Rough figures, taken from calculations and perturbed at random.

Approximate HSE06 hybrid DFT E_bind ((B(Ge)–H(i))[−2] from B(Ge)[−1] + H(i)[−1], energy released on pairing) for the H-B pair (H(i)–B(Ge)) in zincblende SiGe (chemically ordered alloy): about -0.17 eV.
The predicted unrelaxed W_sep for the amorphous Al2O3/crystalline Ta3MoC4 interface (remark: a learned potential made the glass), using approximate r2SCAN meta-GGA, is 0.93 J/m^2.
Approximate r2SCAN meta-GGA | Mo migration by the vacancy mechanism in Ru (P63/mmc, hcp, on Ru's site, paired with a vacancy of Ru) | impurity-vacancy binding energy (positive for attraction) | about 0.1 eV
The VBM of Cs2TeBr6 relative to AlGaAs2 obtained with approximate r2SCAN+rVV10 with HSE06 band edges for Fm-3m Cs2TeBr6(100) on P-4m2 AlGaAs2(001) [zincblende (100)] is about -2.1 eV.
The predicted CBM of Mo0.25W0.75S2 relative to WSe2 for a Mo0.25W0.75S2/WSe2 heterobilayer, using approximate r2SCAN+rVV10 with HSE06 band edges, is about -0.27 eV.
Estimated metastable (+1/0) defect level below the bottom of the conduction band for the vacancy-Ca pair (Vac(O)–Ca(Zr)) in monoclinic zirconium oxide (P21/c) (approximate HSE06 hybrid DFT): about 4.9 eV.
The approximate r2SCAN meta-GGA data give the segregation energy E_seg from the Si0.5Ge0.5 interior for magnesium occupying Ge or Si lattice sites at the interface of Si0.5Ge0.5 on (111)-oriented silicon (at a coverage of 1.95 × 10¹⁴ atoms cm⁻²) (remark: the alloy is an ordered stand-in) as -0.01 eV.
